crystal; space group; case; theory; remark; E_form at the VBM (q = 0) [eV]
Si12Te2Ru2Se29; Pca21; H substitutional on Se (H_Se), at the chemical potential limit most favorable to the defect; ML-r2SCAN+rVV10 with HSE06 band edges; further charges may be stable; 1.7
MoSe2; P63/mmc; Fe substitutional on Mo (Fe_Mo), at the chemical potential limit most favorable to the defect; ML-r2SCAN+rVV10 with HSE06 band edges; further charges may be stable; 1.7
Sr2BiV3O11; P-1; N substitutional on O (N_O), at the chemical potential limit most favorable to the defect; ML-r2SCAN with HSE06 band edges; further charges may be stable; 3.4
YSbO4; P21/c; Br substitutional on O (Br_O), at the chemical potential limit most favorable to the defect; ML-r2SCAN with HSE06 band edges; further charges may be stable; 3.7
GaS; P-6m2; Cl substitutional on S (Cl_S), at the chemical potential limit most favorable to the defect; ML-r2SCAN+rVV10 with HSE06 band edges; further charges may be stable; 1.5
CuInGeSe4; I-4; Br substitutional on Se (Br_Se), at the chemical potential limit most favorable to the defect; ML-r2SCAN+rVV10 with HSE06 band edges; further charges may be stable; 1.5
CaF2; Pnma; Cl on F's site, in the growth that favours it most; ML-r2SCAN with HSE06 band edges; further charges may be stable; 1.2
PdS; P42/m; Br on S's site, in the growth that favours it most; ML-r2SCAN with HSE06 band edges; further charges may be stable; 1.0
Ca2Si3Ag6PtSe12; P21/c; Ag monovacancy (V_Ag), at the chemical potential limit most favorable to the defect; ML-r2SCAN with HSE06 band edges; further charges may be stable; 0.4
HgIn2Te3Se; P212121; Mg substitutional on Te (Mg_Te), at the chemical potential limit most favorable to the defect; ML-r2SCAN+rVV10 with HSE06 band edges; further charges may be stable; 2.3
Hf2RuNiBi2; I-42d; C substitutional on Bi (C_Bi), at the chemical potential limit most favorable to the defect; ML-r2SCAN with HSE06 band edges; further charges may be stable; 6.0
Rb2PtC2; P4122; B substitutional on C (B_C), at the chemical potential limit most favorable to the defect; ML-r2SCAN with HSE06 band edges; further charges may be stable; 1.5